Approximate values: calculated results with some random noise added.

The predicted ε(0/-) − E_v for substitutional Zn next to interstitial Cr in diamond cubic Si, using approximate DFT-r2SCAN, is 0.62 eV.
The approximate DFT-r2SCAN result for the segregation energy E_seg from the In0.25Ga0.75N interior of the In0.25Ga0.75N/GaN(0001) heterojunction with an interfacial P_N defect (0.71×10¹⁴ per cm²) is -0.13 eV.
Density functional theory with approximate HSE06 with spin–orbit coupling puts the valence band step from In0.125Ga0.875P0.125Sb0.875 to InAs for InAs/In0.125Ga0.875P0.125Sb0.875 on GaSb(001) at -0.64 eV.
In the approximate DFT-HSE06 description of migration of the W interstitial in zircon-type ZrSiO4 (#141, charge state +6), the ΔE_m ([0 0 1] direction) is about 1.34 eV.
The approximate DFT-r2SCAN functional places the lowest site segregation energy ΔE_seg for Pt-doped Au at 850 K at -0.44 eV.
What does approximate DFT-HSE06 give for the E_b for neutral pair from neutral constituents (positive means attraction) of In-site Sn next to interstitial F in bixbyite In2O3 (remark: F_i can rearrange into a lower defect)? 1.7 eV.
For La-site Al next to O-site N in A-La2O3, the metastable E_c − ε(4+/3+) expected from approximate DFT-HSE06 is about 2.7 eV.
For the E_b for neutral pair from neutral constituents (positive means attraction) of P-site Te next to P-site Te in 3C-GaP (remark: the host may rearrange around Te_P–Te_P(0)), approximate DFT-HSE06 yields about 0.47 eV.
Note that the approximate DFT-HSE06 metastable E_c − ε(0/-) for O-site F in hexagonal La2O3 (remark: a level of F_O(0) may be missing) is 0.57 eV.
Checked the approximate DFT-r2SCAN energy on the Ga site in the eighth atomic layer of GaAs relative to the main interface site for the Sc-for-Al or Sc-for-Ga substitution at the heterointerface of Al0.5Ga0.5As on (001)-oriented GaAs (1.56×10¹⁴ per cm²) and got about 0.14 eV.
Evaluating the valence band step from NaNbO3 to PbHf0.25Ti0.75O3 for the PbHfxTi1−xO3 (x = 0.25)–NaNbO3 heterointerface, coherently strained to (001)-oriented NaNbO3 with approximate dielectric-dependent hybrid with spin–orbit coupling gives 1.46 eV.
The approximate DFT-r2SCAN value of the E_b for O(P)[+] + P(In)[2+] -> (O(P)–P(In))[3+] (positive means attraction) for O on P's site next to P on In's site in zinc-blende InP (F-43m) is about 0.29 eV.
